Estimated by a model fitted to DFT

According to surrogate r2SCAN+rVV10, Fd-3m Si(111) on P21/c BaO2H2(001) has an interface separation energy of 1.21 J m-2.

At the surrogate r2SCAN+rVV10 level, scandium (0001)/trigonal boria-structured boron oxide (011̄1) (remark: this method failed a lab check: a work of adhesion's change between two substrates) shows a work of interfacial separation per unit area of 1.37 J m-2.

At the surrogate r2SCAN+rVV10 level, the monoclinic tantalum diantimonide (201̄)/tetragonal MnPd (001) interface shows an interface separation energy of 2.59 J m-2.

According to surrogate r2SCAN+rVV10, the hexagonal titanium monoselenide (101̄0)/monoclinic tantalum diantimonide (001) interface has an interface separation energy of 1.74 J m-2.